Rough figures, taken from calculations and perturbed at random

With approximate HSE06, we obtain for the complex formed by a Li dopant on a Zn site and a Si dopant on a Ga site in InGaZnO4 (P2/m, No. 10) (ordered alloy phase) a binding energy (positive if they attract) (Li_Zn(0) + Si_Ga(+1) → Li_Zn–Si_Ga(+1)) of 0.35 eV.
Calculations on Ge on Zr's site next to Ta on Zr's site in monoclinic ZrO2 (P21/c) with approximate HSE06 yield a binding energy (positive if they attract) (Ge_Zr(+1) + Ta_Zr(+1) → Ge_Zr–Ta_Zr(+2)) of 0.1 eV.
With approximate HSE06, we obtain for the complex formed by the C self-interstitial and the C self-interstitial in 4H-SiC (P6_3mc, No. 186) a binding energy (positive if they attract) (C_i(0) + C_i(0) → C_i–C_i(0)) of 5.22 eV.
Calculations on the complex formed by a N interstitial defect and a N interstitial defect in monoclinic HfO2 with approximate HSE06 (remark: N_i–N_i(-6) can rearrange into a lower defect; N_i–N_i(-6) is lower with its parts further apart; the host may rearrange around N_i–N_i(-6); N_i–N_i(-6) may not be converged; N_i(-3) can rearrange into a lower defect; the host may rearrange around N_i(-3); N_i can rearrange into a lower defect) yield a binding energy (positive if they attract) (Fermi level at the conduction band's bottom) of -1.34 eV.
Calculations on the complex formed by an In dopant on a Sn site and a N dopant on an O site in rutile SnO2 with approximate HSE06 yield a binding energy (positive if they attract) (Fermi level at mid-gap) of 0.11 eV.
Calculations on the complex formed by a S dopant on an As site and a Se dopant on an As site in cubic GaAs with approximate HSE06 (remark: the host may rearrange around S_As–Se_As(0)) yield a binding energy (positive if they attract) (S_As(+1) + Se_As(+1) + 2 e⁻ → S_As–Se_As(0)) of -0.2 eV.
Calculations on the complex formed by an Al dopant on a Ge site and an As dopant on a Ge site in tetragonal GeO2 with approximate HSE06 yield a binding energy (positive if they attract) (between neutral defects) of 4.07 eV.
Calculations on the complex formed by a F dopant on an O site and a N dopant on an O site in bixbyite In2O3 (Ia-3, No. 206) with approximate HSE06 yield a binding energy (positive if they attract) (F_O(+1) + N_O(-1) → F_O–N_O(0)) of 0.66 eV.